P4/mmm TiAlN2(001) [rock salt (100)] on Ia-3 Dy2O3(110) by ML-r2SCAN+rVV10 (remark: this method failed a lab check) => work of separation per unit area 1.55 J m⁻²
rhombohedral Mo3Te4(01-12)/orthorhombic Na2PtO2(001) by ML-r2SCAN+rVV10 (remark: this method failed a lab check) => work of separation per unit area 0.53 J m⁻²